Estimates for ideal, clean interfaces

PaN(111)/PdGe(011) stack
functional: ML-r²SCAN+rVV10
work of separation: 3.47 J/m²

Cs2S(100)/WO3(001) stack
functional: ML-r²SCAN+rVV10
work of separation: 0.68 J/m²

Cr3Si(110)/TmTl(111) stack
functional: ML-r²SCAN+rVV10
work of separation: 3.24 J/m²

RuAl(110)/CaTi2O4(021) stack
functional: ML-r²SCAN+rVV10
work of separation: 3.4 J/m²

Fm-3m BaF2(110) on Fm-3m CaSe(100)
functional: ML-r²SCAN+rVV10
work of separation: 0.66 J/m²

YH2(110)/cubic ZnS(100) stack
functional: ML-r²SCAN+rVV10
remark: this method failed a lab check: work of separation
work of separation: 1.85 J/m²

GdTaO4(11-1)/RuSb2(101) stack
functional: ML-r²SCAN+rVV10
work of separation: 0.59 J/m²

LaMg(111)/La10Si8O3(10-10) stack
functional: ML-r²SCAN+rVV10
work of separation: 1.99 J/m²

InN(10-10)/BaSnO3(100) stack
functional: ML-r²SCAN+rVV10
work of separation: 1.69 J/m²

YPo(100)/Li(111) stack
functional: ML-r²SCAN+rVV10
work of separation: 0.67 J/m²

Pm-3m PrHg(111) on P63/mmc Ru(0001)
functional: ML-r²SCAN+rVV10
work of separation: 3.13 J/m²

Nb5Te4(110)/FePd(001) stack
functional: ML-r²SCAN+rVV10
work of separation: 2.16 J/m²